Learned estimates of DFT results for known or invented materials:

With ML-r2SCAN meta-GGA, we obtain for Ta2WO6 (space group P42/mnm) a bulk modulus K of 249 GPa.

Calculations on La10NdCo3Cu3Pd9 (space group Cmc21) with ML-HSE06 hybrid DFT (remark: 4f levels left out) yield a predicted bandgap energy of 0.0 eV.